{"compound": "Ti3Pt–AlGaAs2 (001) interface", "method": "ML-r²SCAN", "specific interfacial energy [J m-2]": 0.26}